Learned estimates of DFT results for materials that may not exist (not first-principles results)

| Crystal | Symmetry | Case | Method | Remark | E_c − ε(+1/0) [eV] |
|---|---|---|---|---|---|
| InIrSe | #198 | Cl-for-Se substitution | ML-HSE06 | further charges may be stable | 0.02 |
| LaNbO4 | P2/c | Cl on O's site | ML-HSE06 | further charges may be stable | 1.13 |